FeSc<sub>2</sub>MgO<sub>6</sub> (I-42d); ML-r2SCAN+U; shear modulus of elasticity 71 GPa